Surrogate-model predictions

YB₆(110) (Pm3̄m) grown on CuInSe₂(110) (I4̄2d); ML-predicted r2SCAN+rVV10 (remark: this method failed a lab check: work of separation); ideal work of separation (W_sep): 1.55 J/m2